Properties predicted by machine learning for possibly hypothetical materials

Within ML-r2SCAN+rVV10, tetragonal Zr2Ni (110) covered by cubic SrMg (100) (remark: this method failed a lab check) is found to have an ideal work of separation (W_sep) of 2.40 J m-2. Within ML-HSE06, Co16Cu8OsO4(PO4)7 [P1] is found to have a predicted bandgap of 1.68 eV. Within ML-r²SCAN, Sr2V2O7 [C2/m] is found to have an electronic dielectric constant of 3.28. Within ML-r²SCAN, BScTiO6 [P312] (300 K) is found to have a κL (isotopically pure) of 5.1 W m-1 K-1.